ML estimates for possibly hypothetical materials:

formula; space group; theory; minimum plasma frequency [eV]
Ir2 Pd3; C2/m; ML-DFT (r2SCAN); 4.31